compound & space group & system & functional & remark & result \\
\hline
Hf3NbN & Pm-3m & - & ML-DFT-r2SCAN & - & incompressibility 172 GPa \\
Ce6Tc4Ir2Pb3 & P1 & neutral Ce vacancy, Ce-rich & ML-DFT-r2SCAN & - & formation enthalpy 2.59 eV \\
junction between GaAs and Ge0.25Si0.75 on a (001) GaAs substrate & - & - & ML-HSE06+SOC & this method failed a lab check & ΔE_c (Si0.75Ge0.25 relative to GaAs) -0.45 eV \\
WC/ZnO(0001) Schottky junction & - & - & ML-DFT-r2SCAN & - & interface energy E_int -0.08 J/m2 \\
amorphous Ti57Al32Nb11 oxide & - & - & ML-r2SCAN+rVV10 & a learned potential made the glass & energy of formation ΔE_f -3.22 eV atom⁻¹ \\
P21/m ZrTe3(001) on P-4m2 InGaP2(112) [zincblende (110)] & - & - & ML-r2SCAN+rVV10 with HSE06 band edges & this method failed a lab check & Schottky barrier to the conduction band 1.46 eV \\
Ag(111)/LiAlO2(100) interface & - & - & ML-r2SCAN+rVV10 & this method failed a lab check & separation work 0.48 J/m2 \\
triclinic Y2FeGe3Te3 & No. 1 & - & ML-r2SCAN, quasi-harmonic to first order & - & r²SCAN orientation-averaged coefficient of linear thermal expansion at 300 K 14.2 ppm/K \\
junction between Hg0.125Zn0.5Mg0.375S0.375Se0.625 and Al0.1875Ga0.8125As0.9375Sb0.0625 on a (001) InP substrate & - & - & ML-HSE06+SOC & this method failed a lab check & ΔE_v (Hg0.125Zn0.5Mg0.375S0.375Se0.625 relative to Al0.1875Ga0.8125As0.9375Sb0.0625) -1.25 eV \\
Cd(0001)/TiO2-terminated BaTiO3(001) interface & - & - & ML-r2SCAN+rVV10 with HSE06 band edges & - & Schottky barrier to the conduction band -0.05 eV \\
Ca3Cu4Zn4 & Immm & - & ML-DFT-r2SCAN & - & incompressibility 62 GPa \\
Ti4Ru7As6 & P3m1 & - & ML-DFT-r2SCAN & - & plasma energy 1.35 eV \\
orthorhombic Ti2Mo7P10 & No. 65 & - & ML-DFT-r2SCAN & - & E_f -0.72 eV atom⁻¹ \\
triclinic Sc2Cu3SnSe2I2O11 & No. 2 & - & ML-r2SCAN+rVV10 & - & electron effective mass m* 5.1 m_0 \\
triclinic Bi3V2Br4 & No. 2 & - & ML-r2SCAN+rVV10 & - & electron effective mass m* 1.11 m_0 \\
junction between In0.5Ga0.5As0.75P0.25 and AlSb0.5As0.5 on a (001) GaAs substrate & - & - & ML-HSE06+SOC & this method failed a lab check & ΔE_v (In0.5Ga0.5As0.75P0.25 relative to AlAs0.5Sb0.5) -0.18 eV \\